Wherever a method is named below, the value is a machine-learned estimate of what it would give, not a calculation or measurement. Some random noise has been added.

In the estimated r²SCAN description of the Zr₂Ag/Ge (001) heterointerface hosting boron at an interstitial site (remark: an idealized interface), the dopant segregation energy (positive if the dopant prefers the semiconductor interior to every interface site) is -3.7 eV.
For one chromium atom in an interstitial position in the interfacial region of ZrW₂/Si (001) (remark: an idealized interface), we find the estimated r²SCAN segregation energy (negative when the best interface site is more stable than a site inside the semiconductor) to be -2.5 eV.
The bulk-to-interface transfer energy (dopant energy at the best interface site minus that in the semiconductor) obtained with estimated r²SCAN for interstitial manganese sitting between the amorphous Tm₀.₉Zn₀.₁O₁.₄₅ film and the Ge (001) surface (remark: an idealized interface; a learned potential made the glass) is -4.5 eV.
For the In_Ge substitutional defect where YC₂ meets Ge (111) (remark: an idealized interface), we find the estimated r²SCAN dopant segregation energy (best interface site relative to the semiconductor interior, negative if the interface is preferred) to be -1.20 eV.
Turning to nitrogen at a site normally held by Ge sitting between the ZrSi₂ film and the Ge (001) surface (remark: an idealized interface), the estimated r²SCAN segregation energy per dopant atom amounts to about -3.9 eV.
Estimated r²SCAN puts the segregation energy (negative when the best interface site is more stable than a site inside the semiconductor) for the V₃Ge/SiGe (110) interface with gallium occupying one Si site (remark: an idealized interface) at -0.65 eV.
For the segregation energy per dopant atom for indium on the Ge sublattice at the plane of contact between Lu₅Si₃ and Ge (001) (remark: an idealized interface), the estimated r²SCAN value is -1.0 eV.
For the La₅Si₃ (relaxed from COD 1531377)/Si (001) interface with substitutional beryllium (remark: an idealized interface), we find the estimated r²SCAN interfacial segregation energy (energy at the preferred interface site, taking the semiconductor interior as zero) to be -1.70 eV.
Within the estimated r²SCAN approximation, the dopant segregation energy for the Ta₅Si₃ (relaxed from COD 1528331)/Ge (001) heterointerface hosting the boron-on-Ge substitution (remark: an idealized interface) takes the value about -1.4 eV.
For the interfacial segregation energy (energy at the preferred interface site, taking the semiconductor interior as zero) of the aluminum interstitial in the interfacial region of Li/SiGe (110) (remark: an idealized interface), estimated r²SCAN yields -2.0 eV.
Density functional theory with estimated r²SCAN puts the segregation energy (dopant energy at the best interface site minus that inside the semiconductor) for one tellurium atom in place of a host Si atom at the plane of contact between Mn₅Ge₃ and SiGe (110) (remark: an idealized interface) at -2.5 eV.
Estimated r²SCAN puts the interface segregation energy for an interface between Ni₂In (relaxed from COD 7063465) and Ge (110) containing an interstitial oxygen atom (remark: an idealized interface) at about -2.1 eV.
